GdPdGe (space group Pmmn, No. 59) was studied in ML-r2SCAN, where its vibrational free energy (600 K) equals -201 meV/atom.